# Output of a DFT surrogate for possibly hypothetical materials

Task: estimate the ML-r²SCAN result for Ho1 N2 Ta1(11-20) surface (R-3m).
Answer: surface formation energy 1.7 J m-2

Q: What does ML-r²SCAN give for Hf1 Ta1 Te1(001) surface (P4/nmm)?
A: The E_vac − E_F is 4.0 eV.

Q: What does ML-r2SCAN+D4 give for Bi2 Cd1 O4 (C2/m)?
A: The K_0 is 51 GPa.

Q: What does ML-r²SCAN give for Fe6 Ga2 N7 Ti3 W3(10-12) surface (P63/mmc)?
A: The E_vac − E_F is 4.2 eV.

Task: estimate the ML-r2SCAN+D4 result for As2 Co2 Tl1(001) surface (I4/mmm).
Answer: E_vac − E_F 3.3 eV

Q: What does ML-r²SCAN give for iridium ditelluride on top of silicon(110), with Y segregation?
A: The specific interface energy γ_i is -0.1 J m-2.

Task: estimate the ML-r2SCAN+rVV10 result for the tungsten carbide (10-10) [P-6m2]/germanium dioxide (100) [P42/mnm] interface (remark: this method failed a lab check).
Answer: ideal work of separation 1.2 J m-2

Task: estimate the ML-r2SCAN+rVV10 result for amorphous Ti0.46Bi0.29Ge0.25O1.855 (remark: a learned potential made the glass).
Answer: elastic modulus (E) 77 GPa